Estimates for ideal, clean interfaces

Crystal & Functional & Remark & Work of separation [J/m²] \\
\hline
Pm-3n Nb3Au(100)/I4/mcm Ir3Si(001) stack & estimated r²SCAN+rVV10 & - & 5.57 \\
F-43m GaSb(110)/Fddd InOF(101) stack & estimated r²SCAN+rVV10 & - & 0.72 \\
I4_1/a BaWO4(001)/R-3m NaYS2(10-14) stack & estimated r²SCAN+rVV10 & - & 0.89 \\
P-6m2 MoP(0001) on Pm-3m BaSnO3(100) & estimated r²SCAN+rVV10 & this method failed a lab check: work of separation & 3.28 \\
F-43m CdS(110) on I4/m Ba2CaWO6(001) & estimated r²SCAN+rVV10 & - & 0.9 \\
Li(110) on a NiSi2(111) (fluorite structure) substrate & estimated r²SCAN+rVV10 & this method has passed no lab check, and failed one on pairs that react & 2.22 \\
Al3Sc(111) on a TiO2(110) (rutile structure) substrate & estimated r²SCAN+rVV10 & this method failed a lab check: a work of adhesion's change between two substrates & 1.83 \\
Fd-3m PrPt2(110) on R-3c NdAlO3(10-14) & estimated r²SCAN+rVV10 & this method failed a lab check: work of separation & 1.94 \\
P4_2/mmc PtS(110)/P4_12_12 TeO2(101) stack & estimated r²SCAN+rVV10 & - & 0.68 \\
P4/mmm TaRu(111)/P4_2/mnm MgF2(100) stack & estimated r²SCAN+rVV10 & this method failed a lab check: work of separation & 0.98 \\
Pmc2_1 AlInN2(100) [wurtzite (11-20)]/I4/mcm AgAuF4(100) stack & estimated r²SCAN+rVV10 & - & 3.15 \\
Cmcm CaAg(010)/P4/mmm FePt(001) stack & estimated r²SCAN+rVV10 & - & 2.47 \\
Fm-3m Cs2PtCl6(100)/R-3m RbSmS2(0001) stack & estimated r²SCAN+rVV10 & - & 0.49 \\
Im-3m W(100)/I4/mmm SrGa4(112) stack & estimated r²SCAN+rVV10 & - & 3.66 \\
P-6m2 WN(10-10)/Pnma IrGe(001) stack & estimated r²SCAN+rVV10 & - & 1.47 \\
Pnma NiGe(001)/Cmcm ZrSi(010) stack & estimated r²SCAN+rVV10 & - & 2.34 \\
I-42m Zr3GeO8(001)/R-3 NiTiO3(10-11) stack & estimated r²SCAN+rVV10 & - & 1.48 \\
Fm-3m Cu(111)/R-3 Te4O9(0001) stack & estimated r²SCAN+rVV10 & this method failed a lab check: work of separation & 1.02 \\
Pm-3m MgAg(100)/R-3m PtCoO2(11-20) stack & estimated r²SCAN+rVV10 & - & 2.97 \\
Fm-3m Pb(100)/F-43m GaN(110) stack & estimated r²SCAN+rVV10 & this method failed a lab check: work of separation & 0.93 \\
P6/mmm YB2(10-11)/P6_3/mmc BaAgSb(0001) stack & estimated r²SCAN+rVV10 & this method failed a lab check: work of separation & 0.71 \\
Pm-3m BaNbO3(111) on P-3m1 Pd3P2S8(0001) & estimated r²SCAN+rVV10 & this method failed a lab check: work of separation & 0.74 \\
P-3m1 Ag2F(01-11) on Fm-3m LuS(100) & estimated r²SCAN+rVV10 & - & 2.38 \\
Fm-3m Ca(110) on Fm-3m Pd(111) & estimated r²SCAN+rVV10 & - & 3.26 \\